Machine-learning estimates, not calculations

estimated r2SCAN+rVV10 gives I4/mcm Ta2Si(211) deposited on Im-3m W(110) a work of separation of 5.76 J/m².
estimated r2SCAN+rVV10 gives R-3m Ti5Al2C3(0001) on Pnma GdGaO3(110) (remark: this method failed a lab check: work of separation) a work of separation of 3.27 J/m².
estimated r2SCAN+rVV10 gives P4/mmm MnPt(110) deposited on Fm-3m Rh(111) a work of separation of 4.47 J/m².
estimated r2SCAN+rVV10 gives F-43m LiAlGe(110) deposited on F-43m ZrCoBi(110) a work of separation of 2.34 J/m².
estimated r2SCAN+rVV10 gives Fm-3m Co2FeAl(100) deposited on Immm K2PtS2(011) (remark: this method failed a lab check: work of separation) a work of separation of 1.35 J/m².
estimated r2SCAN+rVV10 gives P4/mmm FePt(101) deposited on F-43m GaP(100) (remark: this method failed a lab check: work of separation) a work of separation of 2.44 J/m².
estimated r2SCAN+rVV10 predicts that Pm-3m ScPd3(110) on Pnma SnS(100) (remark: this method failed a lab check: work of separation) has a work of separation of 1.85 J/m².
estimated r2SCAN+rVV10 predicts that R-3m Bi(0001) deposited on P63/mmc Na3Sb(10-10) (remark: this method failed a lab check: work of separation) has a work of separation of 0.33 J/m².